At the ML-r2SCAN+rVV10 level, the (010) surface of SnVO3(OH) (space group P-1) shows an ionization energy of 5.44 eV.

At the ML model of a dielectric-dependent hybrid + spin-orbit coupling level, the junction between β-Al0.75In0.5Ga0.75O3 and β-Al0.5Ga1.5O3, strained to β-In0.25Ga1.75O3 (010) (remark: this method failed a lab check) shows a valence band offset ΔE_v (positive if lower in the second layer) of -0.07 eV.

At the ML-r2SCAN meta-GGA level, Er3Lu3Si2Se4 (space group Immm) shows a plasma energy of 4.05 eV.

According to ML-r2SCAN+rVV10, orthorhombic AlInN2 (100) [wurtzite (11-20)] with an orthorhombic BiTi8O7 (010) overlayer (remark: this method failed a lab check) has a work of separation of 2.32 J/m2.

At the ML-r2SCAN meta-GGA level, hexagonal CrSrSi3 (space group P6_3/mmc, #194) shows a predicted band-gap energy of 0.00 eV.

According to ML-r2SCAN+U, orthorhombic MoYO4 (space group P2_12_12, #18) has a B_0 of 159 GPa.

According to ML-r2SCAN meta-GGA, the tetragonal MgGeN2(001) surface (space group I-42d, #122) has a surface formation energy of 2.52 J/m2.

At the ML-HSE06 hybrid DFT level, monoclinic PdCaBaO3 (space group C2/m, #12) shows a predicted band-gap energy of 1.93 eV.

According to ML-r2SCAN meta-GGA, Zn6YGa2 (space group P4/mmm) has a plasma energy of 6.22 eV.

According to an ML model of a dielectric-dependent hybrid + spin-orbit coupling, KTaO3/CaTiO3 on SrTiO3(001) (remark: this method failed a lab check) has a valence band offset ΔE_v (positive if lower in the second layer) of -0.27 eV.

At the ML-HSE06 hybrid DFT level, cubic ReBi12Sb12RuO40 (space group I23, #197) shows a predicted band-gap energy of 1.75 eV.

At the ML-r2SCAN+rVV10 with HSE06 band edges level, a wurtzite-stannite Cu2MgSiS4 (010)/orthorhombic RuAs2 (001) stack shows a valence band offset ΔE_v (positive if lower in the substrate) of -0.93 eV.

According to ML-HSE06 hybrid DFT, orthorhombic ordered K0.5Na0.5InSb4 (space group Pmn2_1, #31) has a predicted band-gap energy of 0.83 eV.

According to ML-r2SCAN+rVV10, melt-quenched amorphous Ge-Se-Ba (37 at.% Se and 26 at.% Ba, balance Ge) (remark: a learned potential made the glass) has a Young's modulus E of 31.9 GPa.

At the ML-r2SCAN meta-GGA level, monoclinic Ru2SnAl6ScNp2 (space group Cc, #9) shows a plasma energy of 1.70 eV.

At the ML-r2SCAN meta-GGA level, monoclinic Ti4Rb2O9 (space group C2/m, #12) shows a static k value of 18.8.